Machine-learning estimates, not calculations

## Ni₃Sn₄(001) (C2/m) on a WN(101̄2) (P6̄m2) substrate
surrogate r2SCAN+rVV10 results
work of separation per unit area: 3.61 J/m²

## P-6m2 WN(0001) on Pm-3m SmRh(100)
surrogate r2SCAN+rVV10 results
work of separation per unit area: 5.25 J/m²

## Rb₂Se(111) (Fm3̄m) on a Na₂Te(111) (Fm3̄m) substrate
surrogate r2SCAN+rVV10 results
work of separation per unit area: 0.32 J/m²

## Cu₂GeTe₃(010) (Imm2) on a Ru(101̄1) (P6₃/mmc) substrate
surrogate r2SCAN+rVV10 results
work of separation per unit area: 2.37 J/m²

## V₂C(010) (Pbcn) on a TiC(100) (Fm3̄m) substrate
surrogate r2SCAN+rVV10 results
work of separation per unit area: 3.46 J/m²

## P-3m1 BaMg2Bi2(10-11) on Pnma NdScO3(001)
surrogate r2SCAN+rVV10 results
work of separation per unit area: 0.97 J/m²

## PbI₂(0001) (P6₃mc) on a BeO(101̄0) (P6₃mc) substrate
surrogate r2SCAN+rVV10 results
work of separation per unit area: 0.26 J/m²

## Pt(100) (Fm3̄m) on an AgAlSe₂(110) (I4̄2d) substrate
surrogate r2SCAN+rVV10 results
remark: this method failed a lab check: work of separation
work of separation per unit area: 2.29 J/m²

## Nb₄N₅(001) (I4/m) on a PtS(101) (P4₂/mmc) substrate
surrogate r2SCAN+rVV10 results
remark: this method failed a lab check: work of separation
work of separation per unit area: 1.72 J/m²

## LaRhO₃(100) (Pnma) on an YScO₃(001) (Pnma) substrate
surrogate r2SCAN+rVV10 results
work of separation per unit area: 3.33 J/m²

## TaIr₃(100) (Pm3̄m) on a Na₃OCl(100) (Pm3̄m) substrate
surrogate r2SCAN+rVV10 results
remark: this method failed a lab check: work of separation
work of separation per unit area: 2.31 J/m²

## NbP(001) (I4₁md) on a Pd₃Te₂(110) (Cmcm) substrate
surrogate r2SCAN+rVV10 results
work of separation per unit area: 3.56 J/m²

## sinoite-structured Si₂N₂O(110)/Ir(001) interface
surrogate r2SCAN+rVV10 results
remark: this method failed its lab check
interface separation energy: 2.32 J/m²

## Zr₃Te(100) (I4̄) on a MgAl₂O₄(100) (Fd3̄m) substrate
surrogate r2SCAN+rVV10 results
remark: this method failed a lab check: work of separation
work of separation per unit area: 2.59 J/m²

## Hf₂S(101̄2) (P6₃/mmc) on a V₂AlC(0001) (P6₃/mmc) substrate
surrogate r2SCAN+rVV10 results
work of separation per unit area: 3.7 J/m²

## MoO₂(101̄) (P2₁/c) on a Te₂O₅(001) (P2₁) substrate
surrogate r2SCAN+rVV10 results
remark: this method failed a lab check: work of separation
work of separation per unit area: 1.51 J/m²